formula; symmetry; case; theory; remark; result
rhombohedral Pd₂Ni₃Si; R-3m; -; ML-r²SCAN; -; predicted energy gap 0.0 eV
NaTa0.25Sb0.75O3/KTaO3 on AgNbO3(001); -; -; an ML model of a dielectric-dependent hybrid + spin-orbit coupling; this method failed a lab check; conduction band discontinuity ΔE_c (positive if higher in KTaO₃) 0.0 eV
monoclinic Ag₃BiTe₄; C2/m; neutral Te vacancy, Te-rich; ML-r2SCAN+rVV10; -; energy of formation 0.9 eV
amorphous SiO2/HfO2 with an oxide layer of 75% Pr and 25% Sr; -; -; ML-r²SCAN; "a learned potential made the glass; this method failed a lab check; the HfO2 is largely crystalline"; threshold voltage shift ΔV_th -0.80 V
La4Hf3V21Ru4; Pm-3; -; ML-r²SCAN; -; plasma energy ħω_p 2.1 eV
orthorhombic Cd₃SeS₂; Fdd2; Gd incorporated on the Cd sublattice; ML-r2SCAN+rVV10 with HSE06 band edges; "further charges may be stable; 4f levels left out"; (+/0) charge transition level above the VBM 1.9 eV
tetragonal Sc₅Bi₃; I4/mcm; (114) surface; ML-RPBE; -; surface energy 0.7 J/m²
amorphous Nb39Ge26Zr22La13 oxide; -; -; ML-r2SCAN with HSE06's shift; "a learned potential made the glass; this method failed a lab check"; predicted optical gap E_opt from Tauc extrapolation 4.5 eV
monoclinic Cu₂K₂Se₃S; C2; -; ML-r²SCAN; -; hole effective mass 1.6 m0
β-(In₀.₂₅Ga₀.₇₅)₂O₃/β-(In₀.₁₂₅Ga₀.₈₇₅)₂O₃ heterojunction grown on β-Al₁.₂₅In₀.₅Ga₀.₂₅O₃(010); -; -; an ML model of a dielectric-dependent hybrid + spin-orbit coupling; this method failed a lab check; valence band discontinuity ΔE_v (positive if higher in β-In₀.₅Ga₁.₅O₃) 0.1 eV
monoclinic Ba₄Bi₃SbO₁₂; C2/m; (100) surface; ML-r2SCAN+rVV10; -; surface energy 0.8 J/m²
film of RbLaSe₂ (10-14) on cubic lead titanate (100); -; -; ML-r2SCAN+rVV10; this method failed a lab check; interface separation energy 1.0 J/m²
rhombohedral Tl₂GeW₃O₁₂; R-3m; -; ML-r²SCAN; -; hole effective mass 3.0 m0
triclinic Rb₃Al₃OSe₄S; P-1; -; ML-r²SCAN; -; modulus of rigidity 8 GPa
orthorhombic Al₂Co₂In; Cmmm; (061) surface; ML-r²SCAN; -; surface energy 1.5 J/m²
triclinic C₇H₆N₆O₂; P-1; -; ML-r²SCAN; -; ε_elec from r2SCAN 3.1